Estimated by a model fitted to DFT

* polar orthorhombic HfO2 (Pca21), substitutional Al on the Hf site paired with substitutional Re on the Hf site: ML-predicted hybrid DFT (HSE06) binding energy E_b (Al(Hf)^{1-} + Re(Hf)^{1+} -> (Al(Hf)-Re(Hf))^{0}, isolated defects minus complex) 0.3 eV
* 4H-SiC, substitutional B on the C site paired with substitutional Sb on the C site: ML-predicted hybrid DFT (HSE06) binding energy E_b (B(C)^{1-} + Sb(C)^{1+} -> (B(C)-Sb(C))^{0}, isolated defects minus complex) 0.63 eV